ML estimates for materials that may not exist (not first-principles results).

Pt3Si deposited on a-HfSiO4, interfacial oxygen 4.5 nm⁻² / ML-r2SCAN (remark: a learned potential made the glass; this method failed a lab check) / gate electrode EWF: 5.8 eV
MgIr2–β-Ga2O3(100) interface / ML-r2SCAN with HSE06 band edges (remark: this method failed a lab check) / electron Schottky barrier: 0.3 eV
S1 Sc8 Se3 Te4(10-14) surface in R-3m, no. 166 / ML-r2SCAN / surface energy γ: 0.5 J/m2
O5 Sn1 Zn3 in Pbcm, no. 57 / ML-r2SCAN and r2SCAN+rVV10 / clamped-ion dielectric permittivity ε(∞): 4.3
film of MgAl2O4(110) on Sc2O3(110) / ML-r2SCAN+rVV10 (remark: this method failed a lab check) / W_sep: 2.3 J/m2
film of Si2CN4(100) on RbTmS2(10-14) / ML-r2SCAN+rVV10 (remark: this method failed a lab check) / W_sep: 0.8 J/m2
Pnnm In4Te3(100) on P-3m1 CaMg2N2(0001) / ML-r2SCAN+rVV10 with HSE06 band edges / VBM of In4Te3 relative to CaMg2N2: 0.4 eV
Ta2Ti12Co2Se5 in P-62m / ML-r2SCAN / ħω_p: 2.2 eV
a-Si0.05Se0.73S0.22 / ML-r2SCAN+D3 (remark: a learned potential made the glass) / formation energy per atom (ΔEf): 0.0 eV/atom
La6C2AsSb3 in C2/m / ML-r2SCAN / ħω_p: 1.3 eV
Hf2 O9 V2 in Cmce, no. 64 / ML-r2SCAN+U and PBEsol+U / clamped-ion dielectric permittivity ε(∞): 4.4
HfSe3(001) with a MgGeAs2(100) overlayer / ML-r2SCAN+rVV10 with HSE06 band edges / VBM of MgGeAs2 relative to HfSe3: 0.2 eV